Formula, Method, Remark, Average cation coordination
a-Hf₀.₈₉B₀.₁₁O₁.₉₄, ML-r²SCAN+rVV10, a learned potential made the glass, 6.15
amorphous Al76B24 oxynitride with 33% N, ML-r²SCAN+rVV10, a learned potential made the glass, 4.03
"amorphous aluminum silicon oxynitride (Si/(Al+Si) = 0.42, N/(N+O) = 0.3)", ML-r²SCAN+rVV10, a learned potential made the glass, 4.22
a-Hf₀.₅₅Zn₀.₃₉Zr₀.₀₆O₁.₆₁, ML-r²SCAN+rVV10, a learned potential made the glass, 5.59
a-Nb₀.₆₂Ti₀.₃₈O₂.₃₁, ML-r²SCAN+rVV10, a learned potential made the glass, 5.57
amorphous Sc68Mg15Ge11Si6 oxide, ML-r²SCAN+rVV10, a learned potential made the glass, 5.48
amorphous In47Sn32Zn16Ga5 oxide, ML-r²SCAN+rVV10, a learned potential made the glass, 5.48
amorphous Si97Al3 oxynitride with 65% N, ML-r²SCAN+rVV10, a learned potential made the glass, 4.01
a-Y₀.₈₄W₀.₁₆O₁.₇₄, ML-r²SCAN+rVV10, a learned potential made the glass, 6.24
"amorphous silicon boron gallium oxynitride (B/(Si+B+Ga) = 0.34, Ga/(Si+B+Ga) = 0.1, N/(N+O) = 0.15)", ML-r²SCAN+rVV10, a learned potential made the glass, 3.63
"amorphous tantalum yttrium oxynitride (Y/(Ta+Y) = 0.26, N/(N+O) = 0.31)", ML-r²SCAN+rVV10, a learned potential made the glass, 5.77
a-Nb₀.₆₈Al₀.₂Ta₀.₁₂O₂.₃, ML-r²SCAN+rVV10, a learned potential made the glass, 5.32